Values estimated by a neural network for materials that may not exist (not calculations):

We ran ML-r²SCAN+U on Tl3Rh(OH)6 [R-3c] and found that its electron mass m* in the basal (ab) plane is 0.85 m_e.

We ran ML-r²SCAN+rVV10 on RbScGeCl₆ [P312] and found that its electron mass m* in the basal (ab) plane is 23.1 m_e.

We ran ML-r²SCAN on Sc2TeO6 [P42/mnm] and found that its electron mass m* in the basal (ab) plane is 1.22 m_e.

When KMg₂AcF₈ [I4̄m2] is calculated with ML-r²SCAN, the electron mass m* in the basal (ab) plane is 0.54 m_e.

When NaMoPO₆ [P3̄1c] is calculated with ML-r²SCAN, the electron mass m* in the basal (ab) plane is 0.92 m_e.

We ran ML-r²SCAN+rVV10 on Cs3K2Ba2AlAs6 [P312] and found that its electron mass m* in the basal (ab) plane is 1.70 m_e.

We ran ML-r²SCAN on Na5ErCr4O16 [I41/a] and found that its electron mass m* in the basal (ab) plane is 4.6 m_e.

We ran ML-r²SCAN+rVV10 on Fr₂SnAs₂O₆ [P3̄m1] and found that its electron mass m* in the basal (ab) plane is 0.39 m_e.